Estimates, from a fitted model

# ML-estimated index of refraction; ML-estimated low-frequency dielectric constant
Gd$_{0.9}$Eu$_{0.1}$H$_3$O$_3$ is 1.76 13.4
Ba1 Ge3 Hf1 O9 is 1.73 9.3
Be2 Ge1 K4 P4 is 2.52 10.5
Sb$_{0.02}$As$_{0.98}$S is 2.80 13.3
KCdBr$_3$ (potassium cadmium bromide) is 1.82 9.5
CaPb$_2$F$_6$ (calcium lead fluoride) is 1.69 21.9
Ba4Cu2W2SO15 is 1.94 13.5
KYSi2O6 is 1.62 7.6
Y$_2$Pt$_2$O$_7$ (yttrium platinum oxide) is 2.44 12.9
Bi3 I3 O5 Te1 is 2.72 28.7
Ba1 C2 O6 Zn1 is 1.71 8.6
Br4 La2 S2 Sr1 (I4/mmm) is 2.14 12.9
Ca1 K1 O4 P1 is 1.60 8.7
K3 P1 S3 is 1.85 7.2
C2 Cl17 Sc3 is 1.71 4.77
Hg$_{0.97}$Mg$_{0.03}$S (mercury magnesium sulfide) is 2.86 20.8